ML estimates for materials that may not exist (not simulated directly):

triclinic C₁₂H₂₆Cl₂P₂O₂ [P1̄] | ML-r2SCAN+rVV10 | ΔE(VB1–VB2) 0.038 eV
KZnF3 [Cmcm] | ML-r2SCAN | ΔE(VB1–VB2) 0.005 eV
cubic Rb₃Mg₄Tl₃Ag₂F₁₈ [Fm3̄m] | ML-r2SCAN | ΔE(VB1–VB2) 0.003 eV
monoclinic K₂LiVO₄ [P2₁/c] | ML-r2SCAN | ΔE(VB1–VB2) 0.001 eV
Ca7CoN6 [Pbcn] | ML-r2SCAN | ΔE(VB1–VB2) 0.001 eV
triclinic Se₁₄H₁₈Br₂I₂N₂ [P1̄] | ML-r2SCAN+rVV10 | ΔE(VB1–VB2) 0.047 eV
La3Ge6N11 [P4bm] | ML-r2SCAN | ΔE(VB1–VB2) 0.005 eV
PrZrCl7 [P-1] | ML-r2SCAN+rVV10 | ΔE(VB1–VB2) 0.012 eV